Estimates for ideal, clean interfaces

Cr2AlC(0001) (P6_3/mmc)/VTc(110) (Pm-3m) | ML-predicted r2SCAN+rVV10 | work per unit area to separate the interface into two free surfaces: 6 J/m²
SrN2O6(111) (Pa-3)/ZnO(0001)A (P6_3mc) | ML-predicted r2SCAN+rVV10 | work per unit area to separate the interface into two free surfaces: 1 J/m²